Output of a DFT surrogate for possibly hypothetical materials

With ML-r²SCAN+rVV10, we obtain for Li(110) on HfGeO4(001) (scheelite structure) (remark: this method failed a lab check) an interfacial cleavage energy of 1.84 J/m^2.

Calculations on Sr(001) on Re-ended ReB2(0001) (rhenium diboride structure) with ML-r²SCAN+rVV10 (remark: this method failed a lab check) yield an interfacial cleavage energy of 1.82 J/m^2.

Calculations on Sn(100) on GeO2(110) (rutile structure) with ML-r²SCAN+rVV10 (remark: this method failed a lab check) yield an interfacial cleavage energy of 0.95 J/m^2.

Calculations on HfSi(210) with a Pb(111) overlayer with ML-r²SCAN+rVV10 (remark: this method failed a lab check) yield an interfacial cleavage energy of 1.34 J/m^2.